Values estimated by a neural network for real and hypothetical materials (not first-principles results).

1. CuIn3O6 (Ia-3), (111) surface plane: ML-r2SCAN meta-GGA surface energy σ 0.95 J/m2
2. ZnBaGeO4 (Ama2), (110) surface plane: ML-r2SCAN+rVV10 surface energy σ 0.99 J/m2